Surrogate-model predictions

ML-estimated r2SCAN+rVV10 predicts that a cubic CdS (110)/hexagonal K3P (10-10) stack has a separation work of 0.64 J/m².

ML-estimated r2SCAN+rVV10 gives a fcc Ni (100)/chalcopyrite CuInTe2 (110) stack (remark: this method failed a lab check: work of separation) a separation work of 1.98 J/m².